Machine-learning estimates (not first-principles results)

We ran ML-r2SCAN+rVV10 on LaNpPbI2Br7 (C2/m) and found that its effective mass (holes) is 2.7 m_e.
We ran ML-r2SCAN with HSE06 band edges on interstitial V in CdV2O6 (C2/m) (remark: further charges may be stable) and found that its trap level E_t − E_v (+/0) is 2.7 eV.
When a F-on-Se substitution (F_{Se}) in Er₂MgSe₄ spinel (Δμ at the growth limit of lowest defect ΔH_f) is calculated with ML-r2SCAN+rVV10 with HSE06 band edges (remark: further charges may be stable), the defect formation enthalpy with the Fermi energy at midgap is 0.4 eV.
We ran ML-r2SCAN+rVV10 on Ba₉Sr₃Ca₃YPd₈ (Pnma, #62) and found that its shear modulus is 11 GPa.
When Mg₃Zr₆Sc₉Mo₃N₂₂ (C2/m, #12) is calculated with ML-GGA-PBEsol, the K_0 is 225 GPa.
When C₁₇H₁₆N₂O₄ (P1̄, #2) is calculated with ML-HSE06, the predicted band gap is 3.2 eV.
We ran ML-r²SCAN on the (530) surface of TiTa2Sn (Cmcm) and found that its specific surface energy is 1.9 J m⁻².
We ran ML-HSE06 + spin-orbit coupling on the InₓGa₁₋ₓP (x = 0.3125)/AlₓGa₁₋ₓAs (x = 0.625) heterojunction on GaAs(001) (remark: this method failed a lab check) and found that its conduction band offset E_c(Al₀.₆₂₅Ga₀.₃₇₅As) − E_c(In₀.₃₁₂₅Ga₀.₆₈₇₅P) is 0.1 eV.
When Sc₄SnTe₄ (C2/m, #12) is calculated with ML-r²SCAN, the unscreened plasma frequency is 1.5 eV.
We ran ML-HSE06 on C on O's site in K2B2O4 (P21/c) (remark: further charges may be stable) and found that its acceptor ionization energy (0/−) is 3.6 eV.
We ran ML-HSE06 on a Br self-interstitial (Brᵢ) in Nb₂Ag₂Br₃Cl₉ (Pmc2₁, #26) (remark: further charges may be stable) and found that its acceptor ionization energy (0/−) is 1.4 eV.
We ran ML-r2SCAN+rVV10 on melt-quenched amorphous aluminum silicon boron oxide (Al₀.₃₉Si₀.₃₆B₀.₂₅O₁.₆₈) (remark: a learned potential made the glass) and found that its mass density is 2.4 g cm⁻³.
We ran ML-r2SCAN+rVV10 on Fm-3m PtSn2(110) on R-3m CuInO2(01-12) (remark: this method failed a lab check) and found that its work of separation per unit area is 0.9 J m⁻².
When amorphous Al93Fe7 oxide is calculated with ML-r²SCAN (remark: a learned potential made the glass), the static relative permittivity ε_r is 9.
When the AlAs₁₋ₓPₓ (x = 0.6875)/In₀.₅Al₀.₁₂₅Ga₀.₃₇₅As₀.₈₁₂₅P₀.₁₈₇₅ heterojunction on AlAs₀.₈₁₂₅Sb₀.₁₈₇₅(001) is calculated with ML-HSE06 + spin-orbit coupling (remark: this method failed a lab check), the conduction band offset E_c(In₀.₅Al₀.₁₂₅Ga₀.₃₇₅As₀.₈₁₂₅P₀.₁₈₇₅) − E_c(AlAs₀.₃₁₂₅P₀.₆₈₇₅) is 0.0 eV.
When Cd₂ZnInGaAs₂Se₂S (Cm, #8) is calculated with ML-r²SCAN, the r2SCAN electronic dielectric constant is 8.
We ran ML-r2SCAN with HSE06's shift on melt-quenched amorphous Sn-Ti-Si-S (21 at.% Ti, 18 at.% Si and 8 at.% S, balance Sn) (remark: a learned potential made the glass; this method failed a lab check) and found that its predicted E_g (Tauc) is 1.1 eV.
We ran an ML model of a dielectric-dependent hybrid + spin-orbit coupling on the BaₓSr₁₋ₓTiO₃ (x = 0.5)/silver tantalate heterojunction on BiScO₃(001) (remark: this method failed a lab check) and found that its valence band offset E_v(Ba₀.₅Sr₀.₅TiO₃) − E_v(AgTaO₃) is -0.2 eV.
When a TiCr₂/Ga₂AsP(001) stack is calculated with ML-r²SCAN, the interfacial energy γ is 0.2 J m⁻².
When a Mg-on-Ga substitution (Mg_{Ga}) in CaLaGa₃S₇ (P2₁, #4) (Δμ at the growth limit of lowest defect ΔH_f) is calculated with ML-r2SCAN with HSE06 band edges (remark: further charges may be stable), the defect formation enthalpy with the Fermi energy at midgap is 0.6 eV.
We ran ML-r2SCAN+rVV10 on zirconium oxysulfide (100) grown on copper(111), fit 3 (remark: this method failed a lab check) and found that its work of separation per unit area is 1.7 J m⁻².
We ran ML-r²SCAN on the Tl₂CrF₈ (111) surface (P1̄, #2) and found that its valence band maximum below the vacuum level is 8.3 eV.
When P21/m HfTe3(001) on P21/c Ca3WO6(10-1), fit 2 is calculated with ML-r2SCAN+rVV10 with HSE06 band edges (remark: this method failed a lab check), the Schottky barrier height for electrons is 1.9 eV.
We ran ML-r²SCAN on the Co(Tl) alloy at 600 K and found that its free energy of grain boundary segregation is -0.9 eV.
When Hf₄Rh₃ (Cmmm, #65) is calculated with ML-r²SCAN, the intrinsic resistivity at 300 K is 33 uOhm cm.
When La₂Al₃Se₂ (I4/mmm, #139) is calculated with ML-r²SCAN (remark: without LO-TO splitting), the ω_max(Γ) is 344 1/cm.
When melt-quenched amorphous silicon calcium aluminum oxide (Si₀.₆₁Ca₀.₂₅Al₀.₁₄O₁.₆₈) is calculated with ML-r2SCAN+rVV10 (remark: a learned potential made the glass), the tensile modulus is 72 GPa.
When the Zr₅Te₆(101̄0)/VFeSb(110) interface is calculated with ML-r2SCAN+rVV10 with HSE06 band edges (remark: this method failed a lab check), the Schottky barrier height for electrons is 0.6 eV.
We ran ML-HSE06 on Mg₃MnFe₄Mo₄O₁₆ (P2, #3) and found that its predicted band gap is 1.9 eV.
We ran ML-r2SCAN+rVV10 with HSE06 band edges on niobium iron antimonide (100)/indium nitride (101̄0) and found that its valence band offset E_v(NbFeSb) − E_v(InN) is 0.7 eV.
We ran ML-r²SCAN on Te₂Co₃AuGe₄ (P4̄m2, #115) and found that its unscreened plasma frequency is 3.2 eV.
When InCuThI6 (P-31c) is calculated with ML-r2SCAN+rVV10, the effective mass (holes) is 1.5 m_e.